{"formula": "orthorhombic AgTl2RbCl8", "sg": "Cmc21", "xc": "ML-r2SCAN+rVV10", "estimated band-gap energy [eV]": 0.95}
{"formula": "triclinic C8H18Cl3O5Nd", "sg": "P-1", "xc": "ML-r2SCAN+rVV10", "remark": "4f levels left out", "estimated band-gap energy [eV]": 5.54}